These calculated values have been blurred a little, so none is exact

According to approximate r2SCAN, H migration by the interstitial mechanism in SrTiO3 in I4/mcm (tetragonal, charge +1) has a migration barrier (in all three dimensions) of 0.43 eV. At the approximate HSE06 level, sulfur interstitial migration in orthorhombic Si<sub>2</sub>N<sub>2</sub>O in Cmc2<sub>1</sub> (orthorhombic, q=-2) shows a migration barrier (along [0 0 1]) of 0.78 eV. According to approximate HSE06, boron interstitial migration in hexagonal BeO in P6<sub>3</sub>mc (wurtzite, q=-1) has a migration barrier (within the (0 0 1) plane) of 1.09 eV. At the approximate HSE06 level, Ge migration by the interstitial mechanism in ZrO2 in P21/c (monoclinic, charge 0) shows a migration barrier (within the (1 0 0) plane) of 2.81 eV. At the approximate HSE06 level, tungsten interstitial migration in cubic Y<sub>2</sub>O<sub>3</sub> in Ia-3 (bixbyite, q=+6) (remark: In r2SCAN a form with the displaced host atom further from the guest, or the host further rearranged, lies up to 0.9 eV below the lowest compact form) shows a migration barrier (in all three dimensions) of 2.14 eV. According to approximate r2SCAN, arsenic interstitial migration in hexagonal Si<sub>3</sub>N<sub>4</sub> in P6<sub>3</sub>/m (β-phase, q=-1) has a migration barrier (along [0 0 1]) of 0.01 eV. At the approximate r2SCAN level, potassium interstitial migration in tetragonal GeO<sub>2</sub> in P4<sub>2</sub>/mnm (rutile, q=+1) shows a migration barrier (along [0 0 1]) of 0.43 eV. According to approximate r2SCAN, v<sub>Ir</sub>-mediated Pt<sub>Ir</sub> diffusion in Ir has a migration barrier (in all three dimensions) of 2.67 eV. According to approximate HSE06, carbon interstitial migration in trigonal La<sub>2</sub>O<sub>3</sub> in P-3m1 (hexagonal, q=+4) (remark: The lowest form's or the saddle's largest moves, in the smaller cell and then in HSE06, add up to over 0.8 Å, so HSE06's value is less sure) has a migration barrier (within the (0 0 1) plane) of 1.24 eV. According to approximate r2SCAN, Co migration by the interstitial mechanism in MgO in Fm-3m (rock-salt, charge +1, unpaired electrons: 2) has a migration barrier (in all three dimensions) of 0.29 eV. At the approximate r2SCAN level, silicon interstitial migration in tetragonal ordered In<sub>0.5</sub>Ga<sub>0.5</sub>As in P-4m2 (ordered zinc-blende, q=+2) shows a migration barrier (within the (0 0 1) plane) of 0.97 eV. At the approximate r2SCAN level, Y migration by the vacancy mechanism in In2O3 in Ia-3 (bixbyite, on In's site, paired with a vacancy of In, charge -3) shows a migration barrier (in all three dimensions) of 2.09 eV. At the approximate r2SCAN level, nickel interstitial migration in rhombohedral Al<sub>2</sub>O<sub>3</sub> in R-3c (corundum, q=+2, unpaired electrons: 2) (remark: By the program's test, r2SCAN's top is a crossing of two electronic states, and not a smooth saddle) shows a migration barrier (in all three dimensions) of 3.11 eV. At the approximate r2SCAN level, Zr migration by the interstitial mechanism in SiC in P63mc (4H, charge 0, unpaired electrons: 2) (remark: If the spin changes on the way, to 0 unpaired electrons, the barrier in r2SCAN could be as low as 1.45 eV; If the spin changes on the way, to 0 unpaired electrons, the barrier in HSE06 could be as low as 1.50 eV) shows a migration barrier (within the (0 0 1) plane) of 2.24 eV. At the approximate r2SCAN level, potassium interstitial migration in tetragonal SnO<sub>2</sub> in P4<sub>2</sub>/mnm (rutile, q=+1) shows a migration barrier (along [0 0 1]) of 0 eV. According to approximate HSE06, gold interstitial migration in orthorhombic HfO<sub>2</sub> in Pca2<sub>1</sub> (polar orthorhombic, q=+3) has a migration barrier (along [0 0 1]) of 2.64 eV.